Surrogate-model predictions.

rhombohedral Y8Ge3Te2Se15 (#166) by ML-DFT-r2SCAN -> density ρ 4.9 g/cm3
monoclinic La6BiTe5 (#12) by ML-r²SCAN+rVV10 -> stiffness matrix element C13 51 GPa